Estimates for ideal, clean interfaces

Within ML-r2SCAN+rVV10, cubic HfN(100) deposited on cubic MgSe₂(110) (remark: this method failed a lab check: work of separation) is found to have an ideal work of separation of 2.11 J m-2.
Within ML-r2SCAN+rVV10, perovskite Ti₃AlN(111) deposited on tetragonal PdHg(101) is found to have an ideal work of separation of 3.43 J m-2.
Within ML-r2SCAN+rVV10, rhombohedral Bi₃Se₄(0001) deposited on bcc Nb(100) is found to have an ideal work of separation of 3.38 J m-2.
C2/m MnPS3(001) on Fm-3m Cs2PtCl6(100) was studied in ML-r2SCAN+rVV10, where its ideal work of separation equals 0.14 J m-2.
Within ML-r2SCAN+rVV10, rhombohedral PdCoO₂(011̄2) deposited on hexagonal InGaO₃(112̄0) (remark: this method failed a lab check: work of separation) is found to have an ideal work of separation of 1.29 J m-2.
NaCl-type TbTe(100) deposited on orthorhombic V₃B₄(001) was studied in ML-r2SCAN+rVV10, where its ideal work of separation equals 2.34 J m-2.
L12 ScRh₃(100) deposited on tetragonal CuInS₂(101) was studied in ML-r2SCAN+rVV10 (remark: this method failed a lab check: work of separation), where its ideal work of separation equals 2.61 J m-2.
orthorhombic Ru₂Si(001) deposited on hexagonal La(0001) was studied in ML-r2SCAN+rVV10, where its ideal work of separation equals 3.49 J m-2.
Zn(0001) on InTaO₄(1̄11) was studied in ML-r2SCAN+rVV10 (remark: this method failed a lab check: a work of adhesion's change between two substrates), where its ideal work of separation equals 0.74 J m-2.
tetragonal MnGa(001) deposited on orthorhombic Ge₂ON₂(100) was studied in ML-r2SCAN+rVV10 (remark: this method failed a lab check: work of separation), where its ideal work of separation equals 2.89 J m-2.
rhombohedral Sb(0001) deposited on cubic SiGe(110) was studied in ML-r2SCAN+rVV10 (remark: this method failed a lab check: work of separation), where its ideal work of separation equals 0.86 J m-2.
Within ML-r2SCAN+rVV10, P63/mmc SrAgP(10-10) on I4/mmm Ba3In2O6(001) is found to have an ideal work of separation of 0.82 J m-2.